Output of a DFT surrogate for real and hypothetical materials (not calculations)

Al5 Ba1 N2 [P6_3/mmc] by ML-r²SCAN => ħω_p 3.5 eV
(102) Ba1 Cu2 S3 Sr1 surface [Pmmm], from the bulk band edges by ML-r²SCAN => VBM depth below vacuum 3.6 eV
Cu(001) on Ti5Si3(10−10) (Mn5Si3 structure) by ML-r2SCAN+rVV10 (remark: this method failed a lab check) => reversible work per unit area to separate the interface into two free surfaces 3.5 J m-2
(100) Ag1 Zn7 surface [Fm-3m] by ML-r²SCAN => workfunction 4.2 eV
indium in aluminum at 400 K by ML-r²SCAN => Gibbs energy of GB segregation -0.5 eV
amorphous Mg73Ta24Si3 oxide by ML-r²SCAN (remark: a learned potential made the glass) => energy of formation -2.9 eV/atom
In0.375Ga0.625As0.875Sb0.125/In0.75Ga0.25As0.4375P0.5625 interface on InP(001) by ML-HSE06 + SOC (remark: this method failed a lab check) => barrier height for electrons going from In0.375Ga0.625As0.875Sb0.125 to In0.75Ga0.25As0.4375P0.5625 0.1 eV
a-Si0.7Zr0.23B0.07O1.96 by ML-r²SCAN (remark: a learned potential made the glass) => static dielectric constant 5.9
HfPAuSeS3 [P21], at 300 K by ML-r2SCAN+rVV10 => isotope-pure lattice thermal conductivity (LTC) 3 W m⁻¹ K⁻¹
La4 O4 Si1 [P2_1/c], neutral oxygen vacancy, O-rich by ML-r²SCAN => defect formation enthalpy ΔHf 6.5 eV
a-Ti0.7Ge0.14Ta0.11Nb0.05O2.08 by ML-r2SCAN+rVV10 (remark: a learned potential made the glass) => formation energy E_f -3.0 eV/atom
Ag3 F8 Ta1 [C222] by ML-r2SCAN+rVV10 => shear elastic modulus 6 GPa